Machine-learning estimates, not calculations

hcp Os (0001)/brownmillerite-type Ca$_2$Al$_2$O$_5$ (010) | ML-estimated r2SCAN+rVV10 (remark: this method failed a lab check: work of separation) | work of interfacial separation 1.59 J/m^2
I4/mcm Ta2B(001) on P-3m1 SrZn2As2(10-11) | ML-estimated r2SCAN+rVV10 (remark: this method failed a lab check: work of separation) | work of interfacial separation 2.03 J/m^2
P63/mmc NiSb(0001) on Pnma MoGe2(100) | ML-estimated r2SCAN+rVV10 | work of interfacial separation 3.24 J/m^2
P-4m2 CdZnTe2(100) [zincblende (110)] on I4/mmm K2UO4(001) | ML-estimated r2SCAN+rVV10 | work of interfacial separation 0.25 J/m^2
ThO$_2$ (111) with a Ni (001) overlayer | ML-estimated r2SCAN+rVV10 (remark: this method failed a lab check: a work of adhesion's change between two substrates) | work of separation (WoS) 1.56 J/m^2
Fd-3m PrPt2(100) on P4/nmm Ba2OTe(001) | ML-estimated r2SCAN+rVV10 (remark: this method failed a lab check: work of separation) | work of interfacial separation 0.96 J/m^2
hexagonal WC (10$\bar{1}$0)/orthorhombic Ni$_2$Ge (101) | ML-estimated r2SCAN+rVV10 | work of interfacial separation 3.53 J/m^2
WC-type MoP (10$\bar{1}$0)/cubic Ca (110) | ML-estimated r2SCAN+rVV10 | work of interfacial separation 2.83 J/m^2
Pm-3m Sc3InN(111) on Pm-3m HfRu(110) | ML-estimated r2SCAN+rVV10 | work of interfacial separation 3.46 J/m^2
cubic CoCr$_2$O$_4$ (111)/hexagonal K$_3$Sb (0001) | ML-estimated r2SCAN+rVV10 | work of interfacial separation 1.52 J/m^2
P-3m1 HfSe2(0001) on Cmcm Ca3VN3(010) | ML-estimated r2SCAN+rVV10 | work of interfacial separation 0.78 J/m^2
Pm-3m CoAl(110) on P-6m2 MoP(10-10) | ML-estimated r2SCAN+rVV10 | work of interfacial separation 3.13 J/m^2
rhombohedral NiS (11$\bar{2}$0)/cubic ZnS (110) | ML-estimated r2SCAN+rVV10 (remark: this method failed a lab check: work of separation) | work of interfacial separation 1.07 J/m^2
Pnnm Zr2Se(110) on Fm-3m CoSi2(111) | ML-estimated r2SCAN+rVV10 | work of interfacial separation 3.66 J/m^2
cubic MgAg (100)/SiC (110) (F$\bar{4}$3m) | ML-estimated r2SCAN+rVV10 (remark: this method failed a lab check: work of separation) | work of interfacial separation 2.14 J/m^2
cubic Mo$_3$Ge (110)/hexagonal Cr$_2$AlC (10$\bar{1}$0) | ML-estimated r2SCAN+rVV10 | work of interfacial separation 3.45 J/m^2
P-6m2 TaN(11-20) on Cmcm CrB(021) | ML-estimated r2SCAN+rVV10 | work of interfacial separation 5.65 J/m^2
P63/mmc TiSe(10-10) on P42/mnm Bi2MgO6(110) | ML-estimated r2SCAN+rVV10 (remark: this method failed a lab check: work of separation) | work of interfacial separation 3.37 J/m^2
Pm-3m TmAu(110) on C2/m CuAl(10-1) | ML-estimated r2SCAN+rVV10 | work of interfacial separation 2.49 J/m^2
D03 LaMg$_3$ (111)/cubic Cu$_3$Au (111) | ML-estimated r2SCAN+rVV10 | work of interfacial separation 2.76 J/m^2
P42/mnm MoO2(101) on Pnma NdBO3(100) | ML-estimated r2SCAN+rVV10 (remark: this method failed a lab check: work of separation) | work of interfacial separation 1.6 J/m^2
TaN (10$\bar{1}$0) (P$\bar{6}$2m)/cubic ZnSe (110) | ML-estimated r2SCAN+rVV10 (remark: this method failed a lab check: work of separation) | work of interfacial separation 1.65 J/m^2
Im-3m Fe(110) on P3121 BiPO4(0001) | ML-estimated r2SCAN+rVV10 (remark: this method failed a lab check: work of separation) | work of interfacial separation 1.27 J/m^2
tetragonal Nb$_3$Si$_2$ (100)/AuCu3-type TmIn$_3$ (110) | ML-estimated r2SCAN+rVV10 | work of interfacial separation 2.81 J/m^2
1T-PdTe$_2$ (0001)/hexagonal LiPd (0001) | ML-estimated r2SCAN+rVV10 | work of interfacial separation 2.03 J/m^2
Fm-3m ThN(100) on Pnma IrGe(001) | ML-estimated r2SCAN+rVV10 | work of interfacial separation 2.71 J/m^2
rhombohedral RbHoSe$_2$ (10$\bar{1}$4)/monoclinic Te$_2$O$_5$ (10$\bar{1}$) | ML-estimated r2SCAN+rVV10 | work of interfacial separation 0.95 J/m^2
rhombohedral MgTiO$_3$ (01$\bar{1}$2)/monoclinic AlGa$_3$N$_4$ (010) [wurtzite (11-20)] | ML-estimated r2SCAN+rVV10 | work of interfacial separation 2.7 J/m^2
tetragonal Zr$_2$Si (211)/rhombohedral RbLuSe$_2$ (0001) | ML-estimated r2SCAN+rVV10 (remark: this method failed a lab check: work of separation) | work of interfacial separation 0.32 J/m^2
cubic MgAu (111)/tetragonal CoPt (101) | ML-estimated r2SCAN+rVV10 | work of interfacial separation 2.65 J/m^2
TiN (110) with an Au (001) overlayer | ML-estimated r2SCAN+rVV10 (remark: this method has passed no lab check, and failed one on pairs that react) | work of separation (WoS) 2.32 J/m^2
cubic HfRu (111)/rhombohedral PtTe (0001) | ML-estimated r2SCAN+rVV10 | work of interfacial separation 2.37 J/m^2